Values estimated by a neural network for known or invented materials

Formula; Method; Remark; Work of separation [J/m²]
Ti(0001) on VC(001) (rock salt structure); ML-r²SCAN+rVV10; this method failed a lab check; 4.4
interface between Mo(110) and NbC(110); ML-r²SCAN+rVV10; this method failed a lab check; 5.1
interface between Rh(111) and SrHfO₃(001); ML-r²SCAN+rVV10; this method failed a lab check; 1.6
Mg(0001) on HfC(110) (rock salt structure); ML-r²SCAN+rVV10; this method failed a lab check; 3.1
Os(0001) on LiGaO2(010) (β-NaFeO2 structure); ML-r²SCAN+rVV10; this method failed a lab check; 1.7
interface between La(111) and MgF₂(110); ML-r²SCAN+rVV10; this method failed a lab check; 0.9
interface between Pb(111) and N-terminated Ti₃AlN(111); ML-r²SCAN+rVV10; this method failed a lab check; 1.3
Zn(0001) on HfGeO4(112) (scheelite structure); ML-r²SCAN+rVV10; this method failed a lab check; 1.2
Ir(001) on MoC(10−11) (tungsten carbide structure); ML-r²SCAN+rVV10; this method failed a lab check; 5.2
interface between Ni(001) and MgGa₂O₄(001); ML-r²SCAN+rVV10; this method failed a lab check; 1.3
Co(0001) on Mo2C(110) (ζ-Fe2N structure); ML-r²SCAN+rVV10; this method failed a lab check; 4.1
interface between Sc(0001) and corundum-type In₂O₃(0001); ML-r²SCAN+rVV10; this method failed a lab check; 4.2
interface between Cu(111) and B-terminated AlB₂(0001); ML-r²SCAN+rVV10; this method failed a lab check; 3.3
interface between Y(0001) and TiC(001); ML-r²SCAN+rVV10; this method failed a lab check; 2.8
interface between Au(001) and Ti-terminated Ti₂SnC(0001); ML-r²SCAN+rVV10; this method failed a lab check; 4.5
Os(0001) on ZrO2-ended BaZrO3(001) (cubic perovskite structure); ML-r²SCAN+rVV10; this method failed a lab check; 1.4
interface between Cu₃Au(111) and TaN-terminated Ta₂N(10−11); ML-r²SCAN+rVV10; this method failed a lab check; 2.5
interface between Al(111) and Pd-terminated PdCoO₂(0001); ML-r²SCAN+rVV10; this method failed a lab check; 5.1
interface between Rh(111) and Ti-terminated Ti₅Si₃(10−11); ML-r²SCAN+rVV10; this method failed a lab check; 5.2
interface between Re(0001) and TaB(111); ML-r²SCAN+rVV10; this method failed a lab check; 5.3
interface between Pt(001) and MoO₂(−101); ML-r²SCAN+rVV10; this method failed a lab check; 1.6
interface between Pb(001) and TiSi(210); ML-r²SCAN+rVV10; this method failed a lab check; 1.2
interface between Rh(111) and NaTaO₃(010); ML-r²SCAN+rVV10; this method failed a lab check; 0.8
interface between Pd(001) and ThO₂(110); ML-r²SCAN+rVV10; this method failed a lab check; 1.4